Estimates, from a fitted model

Columns: ML-estimated bandgap [eV]; ML-estimated formation enthalpy [eV per atom]; ML-estimated thermal conductivity [W/(m K)]; ML-estimated Debye temperature [K]
CuSb(AsSe₃)₂: 1.04 -0.17 1.0 180
Li2Nb2S3O12: 3.74 -2.06 2.2 360
orthorhombic KSmCdSe₃ (Cmcm): 2.41 -1.53 1.1 180
PrZr6N9: 1.70 -1.79 4.0 560
Sn0.3Ca0.7Se: 1.86 -1.65 1.2 260
Cs3Ho2Cl9: 6.82 -2.58 0.72 170
Y1.88Sc0.12SSe2: 2.09 -2.22 1.5 270
cubic In₂GeS₄ (Fd3̄m): 1.63 -0.58 1.0 250
Ba₁.₂₅Sr₀.₇₅H₃I: 2.97 -1.04 1.7 220
Sn₀.₈B₀.₂O₂: 3.85 -2.05 13 490
Rb₀.₉₆Cs₀.₀₄SiBiS₄: 2.13 -0.87 0.64 200
orthorhombic TbLaO₃ (Pnma): 5.35 -3.81 2.2 400
orthorhombic NaSrPS₄ (Pnma): 3.77 -1.31 1.3 270
Ba₀.₉Sr₀.₁F₂: 10.28 -4.18 3.6 290
Sr₀.₉₅Zn₀.₀₅O: 5.42 -3.00 4.3 420
Sr₃AlSe₄Cl: 3.56 -2.06 0.8 230
YInB₀.₄La₁.₆O₆: 4.45 -3.28 2.1 410
cubic S₈Zn₆Zr (Fm3̄m): 2.42 -1.08 1.5 320
ZnGeSb₂: 0.54 -0.08 7.4 260
YScS3: 2.16 -2.28 1.8 350
Ga₀.₉₂Al₀.₀₈As: 1.51 -0.43 14 340
NiO₀.₉₂F₀.₀₈: 3.82 -1.31 15 580
CsLi2MnZn2Sb3: 0.46 -0.45 1.5 200
Zn0.05Cd0.95Cu2SnSe4: 0.94 -0.45 2.8 220